Estimated by a model fitted to DFT

orthorhombic Rb2P3(001) grown on cubic MgSe2(100) by ML-r2SCAN+rVV10 → work of separation 0.44 J m⁻²
hexagonal LaZn5(0001) grown on β-Ta2N(0001) by ML-r2SCAN+rVV10 → work of separation 4.43 J m⁻²
tetragonal CoSn2(110) grown on WC-type ZrTe(10-11) by ML-r2SCAN+rVV10 → work of separation 1.96 J m⁻²
tetragonal CuAlS2(110) grown on c-BN(110) by ML-r2SCAN+rVV10 → work of separation 0.94 J m⁻²
hexagonal Ta2GaC(0001) grown on hexagonal Hf5Ge3(0001) by ML-r2SCAN+rVV10 → work of separation 4.37 J m⁻²
fcc Cu(111) grown on orthorhombic RbO(011) by ML-r2SCAN+rVV10 (remark: this method failed a lab check: work of separation) → work of separation 0.52 J m⁻²
rock-salt PaN(100) grown on trigonal HfTe2(0001) by ML-r2SCAN+rVV10 → work of separation 1.44 J m⁻²
Re(0001) on Zr-ended SrZrO3(101) (orthorhombic perovskite structure) by ML-r2SCAN+rVV10 (remark: this method failed a lab check: a work of adhesion's change between two substrates) → work of separation 1.52 J m⁻²
stannite Ag2ZnSnS4(001) grown on trigonal SrMg2As2(0001) by ML-r2SCAN+rVV10 → work of separation 1.31 J m⁻²
I-4 Cu2ZnGeTe4(001) on Fm-3m KCl(100) by ML-r2SCAN+rVV10 → work of separation 0.32 J m⁻²
cubic Ca(110) grown on hexagonal PtSn(10-11) by ML-r2SCAN+rVV10 → work of separation 3.04 J m⁻²
orthorhombic TiSi(001) grown on cubic TiC(100) by ML-r2SCAN+rVV10 → work of separation 2.53 J m⁻²
Fm-3m Cs2GeF6(110) on I-42d AgGaSe2(101) by ML-r2SCAN+rVV10 → work of separation 0.22 J m⁻²
orthorhombic SrZrO3(001) grown on post-perovskite CaPtO3(110) by ML-r2SCAN+rVV10 → work of separation 2.15 J m⁻²
R3c BiAlO3(11-20) on R3m GeTe(11-20) by ML-r2SCAN+rVV10 → work of separation 0.93 J m⁻²
Fm-3m RbF(100) on I-42d MgGeP2(001) by ML-r2SCAN+rVV10 → work of separation 0.22 J m⁻²